Output of a DFT surrogate.

| Crystal | Space group | Case | Functional | Remark | ε(1+/0) − E_v [eV] |
|---|---|---|---|---|---|
| GaAs | F-43m | Be dopant on a Ga site (BeGa) | ML-DFT-HSE06 | further charges may be stable | 0.01 |